Machine-learning estimates, not calculations

* ordered In₀.₅Ga₀.₅As (P4̄m2), migration of the Ag interstitial, ordered zinc-blende, charge state +2: ML-r2SCAN migration barrier 0.58 eV
* HfO₂ (hafnium(IV) oxide) (Pca2₁), P_{Hf}–P_{Hf}: estimated HSE06 (remark: shallow levels aren't counted) (2-/4-) charge transition level above the VBM 5.23 eV
* AlN (aluminium nitride), migration of the Pt interstitial, charge state +2: surrogate HSE06 migration barrier 1.74 eV
* TaC (tantalum(IV) carbide) (Fm3̄m), diffusion of the Ca_{C}-V_{C} complex, rock-salt: estimated r2SCAN migration barrier 4.01 eV
* GaN (gallium mononitride), diffusion of the O_{N}-V_{N} complex, charge state +4: ML-r2SCAN migration barrier 2.4 eV
* InGaZnO₄ (indium gallium zinc oxide) (P2/m), P_{O}–Te_{O}, ordered alloy: estimated HSE06 binding energy of the complex (neutral defects, > 0 is attractive) 0.61 eV
* 2H-moly disulfide (P6₃/mmc), Ag_{Mo}–Mg_{Mo}: surrogate HSE06 binding energy of the complex (Ag_{Mo}[0] + Mg_{Mo}[0] ⇌ (Ag_{Mo}–Mg_{Mo})[0], > 0 is attractive) 1.15 eV
* C (carbon) (Fd3̄m), migration of the Br interstitial, diamond-cubic, charge state +3: surrogate HSE06 migration barrier 5.35 eV
* theta-aluminum(III) oxide, P_{Al}–Alᵢ: estimated HSE06 (remark: shallow levels aren't counted) (-/2-) charge transition level above the VBM 6.44 eV
* LaAlO₃ (lanthanum aluminium oxide) (R3̄c), migration of the Pd interstitial, rhombohedral, charge state +1: surrogate r2SCAN migration barrier 1.74 eV
* monoclinic ZrO2 (P21/c), W on Zr's site next to interstitial C: surrogate HSE06 (remark: shallow levels aren't counted) (6+/5+) charge transition level above the VBM 2.12 eV
* zinc-blende Si₀.₅Ge₀.₅, As_{Si}–In_{Ge}, ordered alloy: ML-predicted HSE06 binding energy of the complex (neutral defects, > 0 is attractive) 1.75 eV